Machine-learning estimates for known or invented materials.

At the ML-HSE06 with spin–orbit coupling level, the junction between InxGa1−xAs (x = 0.6875) and Al0.5Ga0.5P0.25Sb0.75 grown on InP(001) (remark: this method failed a lab check) shows a barrier height for electrons going from In0.6875Ga0.3125As to Al0.5Ga0.5P0.25Sb0.75 of 1.05 eV. At the ML-HSE06 with spin–orbit coupling level, the junction between InxGa1−xAs (x = 0.5) and In0.75Al0.25As0.4375P0.5625 grown on InP(110) (remark: this method failed a lab check) shows a barrier height for electrons going from In0.5Ga0.5As to In0.75Al0.25As0.4375P0.5625 of 0.40 eV. According to ML-HSE06 with spin–orbit coupling, the junction between GaAs0.5625P0.125Sb0.3125 and AlAs1−xSbx (x = 0.75) grown on In0.25Ga0.75As(001) (remark: this method failed a lab check) has a barrier height for electrons going from GaAs0.5625P0.125Sb0.3125 to AlAs0.25Sb0.75 of 0.12 eV. According to ML-HSE06 with spin–orbit coupling, In0.4375Al0.5625As0.625Sb0.375/In0.625Al0.375As0.5625Sb0.4375 on AlSb(001) (remark: this method failed a lab check) has a barrier height for electrons going from In0.4375Al0.5625As0.625Sb0.375 to In0.625Al0.375As0.5625Sb0.4375 of -0.15 eV. According to ML-HSE06 with spin–orbit coupling, the junction between GaAs1−xPx (x = 0.1875) and GaAs grown on GaAs0.5625P0.4375(001) (remark: this method failed a lab check) has a barrier height for electrons going from GaAs0.8125P0.1875 to GaAs of -0.11 eV. At the ML-HSE06 with spin–orbit coupling level, the junction between InP and Si1−xGex (x = 0.6875) grown on Si(001) (remark: this method failed a lab check) shows a barrier height for electrons going from InP to Si0.3125Ge0.6875 of 0.11 eV. At the ML-HSE06 with spin–orbit coupling level, the junction between InxGa1−xN (x = 0.125) and AlxGa1−xN (x = 0.125) grown on Al0.1875Ga0.8125N(10−10) (remark: this method failed a lab check) shows a barrier height for electrons going from In0.125Ga0.875N to Al0.125Ga0.875N of 0.46 eV. According to ML-HSE06 with spin–orbit coupling, the junction between Ge and AlxGa1−xAs (x = 0.3125) grown on GaAs0.25P0.75(001) (remark: this method failed a lab check) has a barrier height for electrons going from Ge to Al0.3125Ga0.6875As of 0.14 eV. At the ML-HSE06 with spin–orbit coupling level, the junction between In0.0625Al0.75Ga0.1875N and In0.0625Al0.6875Ga0.25N grown on GaN(0001) (remark: this method failed a lab check) shows a barrier height for electrons going from In0.0625Al0.75Ga0.1875N to In0.0625Al0.6875Ga0.25N of -0.09 eV. At the ML-HSE06 with spin–orbit coupling level, the junction between InxAl1−xP (x = 0.375) and Si0.8125Ge0.125Sn0.0625 grown on Si0.71875Ge0.28125(001) (remark: this method failed a lab check) shows a barrier height for electrons going from In0.375Al0.625P to Si0.8125Ge0.125Sn0.0625 of -0.16 eV. According to ML-HSE06 with spin–orbit coupling, the junction between In0.1875Al0.125Ga0.6875P and In0.125Al0.3125Ga0.5625As0.5625P0.4375 grown on AlAs0.25P0.75(001) (remark: this method failed a lab check) has a barrier height for electrons going from In0.1875Al0.125Ga0.6875P to In0.125Al0.3125Ga0.5625As0.5625P0.4375 of -0.04 eV. According to ML-HSE06 with spin–orbit coupling, the junction between InxAl1−xP (x = 0.375) and Si0.1875Ge0.71875Sn0.09375 grown on Ge(110) (remark: this method failed a lab check) has a barrier height for electrons going from In0.375Al0.625P to Si0.1875Ge0.71875Sn0.09375 of -0.13 eV.